Rough figures, taken from calculations and perturbed at random

crystal	symmetry	case	method	remark	result
alpha-Al2O3	R-3c	La_Al-Zn_Al pair	approximate HSE06	the host may rearrange around La_Al–Zn_Al(+2)	thermodynamic +2/+1 level above the valence band 0.23 eV
HfZrO4	Pc	Ti_Hf substitution paired with yttrium in place of one hafnium atom, an ordered alloy	approximate HSE06	-	binding energy (positive if they attract) (between neutral defects) 0.1 eV
wurtzite ZnO	-	complex of substitutional N on the O site and substitutional Cu on the Zn site at nearest-neighbour separation	approximate HSE06	-	ε(+2/0) referenced to the valence band edge 0.35 eV
c-Si	-	Sb occupying one Si site directly beside the Se_Si substitutional defect	approximate HSE06	-	binding energy for E_F pinned at mid-gap 0.68 eV
C	Fd-3m	magnesium replacing a carbon atom beside an As_C substitution	approximate HSE06	-	thermodynamic 0/-1 level above the valence band 3.16 eV
YF3	-	Al atom at an interstitial site in charge state +1, orthorhombic	approximate HSE06	-	migration barrier (along [0 1 0]) 0.54 eV
4H-SiC	-	Be on the Si sublattice next to Mg substituting for Si	approximate HSE06	-	depth of the -2/-3 level below the CBM 2.06 eV
rock-salt MgO	-	interstitial Be atom in charge state +2	approximate HSE06	-	migration barrier (in all three dimensions) 2.4 eV
bixbyite Y2O3	-	nearest-neighbor pair of hafnium on the yttrium site and a germanium atom occupying an yttrium site	approximate HSE06	-	binding energy (positive if they attract) (Ge_Y(+1) + Hf_Y(+1) → Ge_Y–Hf_Y(+2)) -0.62 eV
HfSiO4	I41/amd	complex of fluorine at an oxygen site and substitutional titanium on the hafnium sublattice	approximate HSE06	-	-1/-3 thermodynamic level (from VBM) 6.18 eV
LiTaO3	R3c	interstitial He in charge state 0, rhombohedral	approximate r2SCAN	-	rate-limiting migration barrier (in all three dimensions) 1.06 eV
fluorite CaF2	-	O occupying one F site paired with the F monovacancy at nearest-neighbour distance	approximate HSE06	the host may rearrange around O_F–v_F(+2)	+2/+1 level relative to the VBM 1.71 eV